Calculated results with some random noise added

[approximate HSE06] bixbyite In2O3 (space group Ia-3), first-neighbour pair formed by Mo substituting for In and the Al-on-In substitution: +3/+2 level relative to the VBM = 1.96 eV
[approximate HSE06] diamond cubic Si (space group Fd-3m), Pt substituting for Si and the Na_i defect side by side: thermodynamic 0/-1 level above the valence band = 0.93 eV
[approximate HSE06] MgO (space group Fm-3m), Li at a site normally held by Mg and B at a site normally held by Mg side by side: +1/0 level relative to the VBM = 0.3 eV
[approximate HSE06] polar orthorhombic HfO2, Y_Hf-V_O pair: 0/-1 level relative to the VBM = 4.4 eV
[approximate HSE06] hexagonal La2O3, nearest-neighbor pair of a vacancy on the O site and Al replacing a La atom: transition level above valence band (0/-1) = 4.58 eV
[approximate HSE06] α-Al2O3 (space group R-3c), Ca_Al-Cl_O pair: (+1/0) level measured from the valence band maximum = 0.69 eV
[approximate HSE06] tetragonal rutile SnO2, substitutional Ga on the Sn site as a nearest neighbour of the Ga_Sn substitutional defect: energy of the 0/-1 transition above the valence band top = 1.2 eV
[approximate HSE06] wurtzite GaN, P on the N site next to a F interstitial: +1/-1 ionization level above the VBM = 1.66 eV
[approximate HSE06] β-Ga2O3, complex of Li replacing a Ga atom and S substituting for O (remark: Li_Ga–S_O(+4) has rearranged away from the named sites): transition level above valence band (+4/+2) = 2.18 eV
[approximate HSE06] zinc-blende GaAs, Cu substituting for Ga next to Sn on the Ga sublattice (remark: at or just beyond a band edge in HSE06): +1/0 ionization level above the VBM = 0.06 eV
[approximate HSE06] 4H-SiC, B_Si substitution paired with P at a C site (remark: B_Si–P_C(+1) can rearrange into a lower defect; B_Si–P_C(0) can rearrange into a lower defect; at or just beyond a band edge in HSE06): transition level above valence band (+1/0) = -0.02 eV
[approximate HSE06] HfZrO4 (space group Pc), Al_Zr-W_Hf pair, an ordered alloy: -2/-3 charge-state transition energy above the VBM = 5.54 eV
[approximate HSE06] diamond (C), extra, interstitial H atom beside Ge in place of one C atom (remark: Ge_C–H_i(0) is lower with its parts further apart): (0/-1) level measured from the valence band maximum = 4.11 eV
[approximate HSE06] InGaZnO4 (space group P2/m), substitutional Hf on the In site next to Zn substituting for Ga, an ordered alloy: thermodynamic +1/0 level above the valence band = 0.31 eV
[approximate HSE06] 2H-MoS2 (space group P63/mmc), P-on-S substitution as a nearest neighbour of Cl on the S sublattice: ε(0/-1) referenced to the valence band edge = 1.28 eV
[approximate HSE06] monoclinic ZrO2, single Ca atom replacing Zr in the first coordination shell of substitutional Ca on the Zr site (remark: the host may rearrange around Ca_Zr–Ca_Zr(-1); the host may rearrange around Ca_Zr–Ca_Zr(-2)): -1/-2 level, VBM-referenced = 1.29 eV
[approximate HSE06] diamond-cubic Ge, nearest-neighbour pair of B on the Ge sublattice and the H interstitial (remark: at or just beyond a band edge in HSE06): transition level above valence band (0/-2) = 1.11 eV
[approximate HSE06] alpha-quartz SiO2, substitutional Al on the Si site in the first coordination shell of the C_O substitutional defect (remark: Al_Si–C_O(0) has rearranged away from the named sites; Al_Si–C_O(-1) is lower with its parts further apart): transition level above valence band (0/-1) = 4.43 eV
[approximate HSE06] cubic Y2O3 (space group Ia-3), Ca occupying one Y site and a single Ge atom replacing Y on neighbouring sites: thermodynamic charge transition level (0/-2) from the valence band = 3.74 eV
[approximate HSE06] c-BN, C_B-V_B complex: ε(+1/0) above the valence band maximum = 1.1 eV
[approximate HSE06] wurtzite AlN, Ca on Al's site: (+1/0) level measured from the valence band maximum = 0.57 eV
[approximate HSE06] sinoite (Si2N2O), F on O's site next to P on Si's site: transition level for 0/-2 relative to the VBM = 4.65 eV
[approximate HSE06] ZrSiO4 (space group I41/amd), aluminum atom occupying a silicon site next to a vacancy on the oxygen site: transition level above valence band (0/-1) = 3.55 eV
[approximate HSE06] zinc-blende BAs, C occupying one As site and the B monovacancy on neighbouring sites: -1/-2 level relative to the VBM = 1.1 eV